Properties predicted by machine learning for real and hypothetical materials (not simulated directly)

ML-r2SCAN+rVV10 run on Bi(0001) on MgAl₂O₄(001) (spinel type) (remark: this method failed a lab check) finished: reversible work per unit area to separate the interface into two free surfaces = 0.31 J/m^2
ML-r2SCAN+rVV10 run on V(110) on RhSi(110) (FeSi type) (remark: this method failed a lab check) finished: reversible work per unit area to separate the interface into two free surfaces = 4.34 J/m^2
ML-r2SCAN+rVV10 run on Tl(0001) on LaInO₃(100) (orthorhombic perovskite type) (remark: this method failed a lab check) finished: reversible work per unit area to separate the interface into two free surfaces = 0.72 J/m^2
ML-r2SCAN+rVV10 run on Rh(001) on B-terminated HfB₂(0001) (aluminium diboride type) (remark: this method failed a lab check) finished: reversible work per unit area to separate the interface into two free surfaces = 5.68 J/m^2
ML-r2SCAN+rVV10 run on Pd(001) on ZnWO₄(010) (wolframite type) (remark: this method failed a lab check) finished: reversible work per unit area to separate the interface into two free surfaces = 1.01 J/m^2
ML-r2SCAN+rVV10 run on W(110) on TaSi₂(0001) (C40 type) (remark: this method failed a lab check) finished: reversible work per unit area to separate the interface into two free surfaces = 5.44 J/m^2
ML-r2SCAN+rVV10 run on Al(001) on Nb₂C(011̄1) (anti-CdI2 type) (remark: this method failed a lab check) finished: reversible work per unit area to separate the interface into two free surfaces = 3.15 J/m^2
ML-r2SCAN+rVV10 run on Sb(0001) on TiAl-terminated Ti₃AlC(111) (antiperovskite type) (remark: this method failed a lab check) finished: reversible work per unit area to separate the interface into two free surfaces = 1.79 J/m^2
ML-r2SCAN+rVV10 run on Pd(111) on Al-terminated Ti₂AlN(0001) (211 MAX type) (remark: this method failed a lab check) finished: reversible work per unit area to separate the interface into two free surfaces = 4.72 J/m^2
ML-r2SCAN+rVV10 run on Ti(0001) on MgAl2O4(001) (spinel structure) (remark: this method failed a lab check) finished: reversible work per unit area to separate the interface into two free surfaces = 1.48 J/m^2
ML-r2SCAN+rVV10 run on Cu(001) on MgF₂(100) (rutile type) (remark: this method failed a lab check) finished: reversible work per unit area to separate the interface into two free surfaces = 0.38 J/m^2
ML-r2SCAN+rVV10 run on Mo(110) on YAlO3(100) (orthorhombic perovskite structure) (remark: this method failed a lab check) finished: reversible work per unit area to separate the interface into two free surfaces = 1.82 J/m^2